Learned estimates of DFT results for possibly hypothetical materials:

ML-DFT-r2SCAN run on Ca3Co4Ga4 [I41md], Ga–Co antisite pair, charge: 0 finished: ΔE for site exchange of a nearby atom pair = 0.38 eV
ML-DFT-r2SCAN run on Sc3MgRu2 [P4/mmm], Mg–Sc antisite pair, charge: 0 finished: ΔE for site exchange of a nearby atom pair = 1.03 eV